Calculated results with some random noise added

crystal & symmetry & system & functional & remark & result \\
\hline
α-quartz SiO2 & #154 & fluorine-for-oxygen substitution next to an oxygen monovacancy & approximate DFT-HSE06 & the host may rearrange around F_O(0) & binding energy (positive if they attract) (between neutral defects) 0.25 eV \\
β-Ga2O3 & - & germanium-for-gallium substitution next to a tin-for-gallium substitution & approximate DFT-HSE06 & - & binding energy (positive if they attract) (Ge_Ga(+1) + Sn_Ga(+1) → Ge_Ga–Sn_Ga(+2)) -0.6 eV \\